Estimates, from a fitted model

# ML-estimated effective electron mass [free electron masses]; ML-estimated band gap energy [eV]; ML-estimated nanoindentation hardness [HV]; ML-estimated volume per atom [Å³ per atom]
LiLuS₂ | 0.51, 3.70, 293, 19.8
EuGa₂O₄ | 0.402, 2.70, 767, 14.2
Pb₀.₉₉Eu₀.₀₁Te | 0.055, 0.33, 37.1, 33
Rb₃ScI₆ | 5.1, 2.92, 71, 45
Hg₀.₈₂Ge₀.₁₈Se | 0.078, 0.87, 82, 27
Lu₀.₉₈Yb₀.₀₂NbO₄ | 2.96, 4.99, 604, 11.9
Sr₀.₈₃Cd₀.₃₂In₁.₇Sn₀.₁₅O₄ (Fd-3m, #227) | 0.289, 3.45, 720, 13.5
HGd(SO₄)₂ | 40.7, 7.02, 362, 11.9
Zr₃AlN₅ | 0.77, 2.30, 2042, 11.6
K2TiO3 | 1.98, 4.21, 328, 16.6
BOBr₀.₉₆I₀.₀₄ | 0.91, 5.74, 287, 21
Ni₃H₆N₈C₃ | 2.53, 3.07, 403, 9.6
YSc6AgTe11 | 0.63, 0.51, 215, 29
Cd₁.₄₅In₁.₁Sn₀.₄₅O₃.₈Te₀.₂ | 0.192, 2.52, 553, 13.8
La₂Li₀.₁₃Zn₀.₈₇O₄ | 0.78, 4.59, 666, 14.8
KBeSb | 0.453, 1.39, 292, 28
Pb0.2Sn0.8Se | 0.114, 0.44, 66, 27
Sr₅Bi₄S₁₁ | 0.299, 1.25, 145, 26
Pb₀.₉₆Eu₀.₀₄Te | 0.062, 0.38, 40.9, 33
BeKP | 0.51, 2.03, 393, 21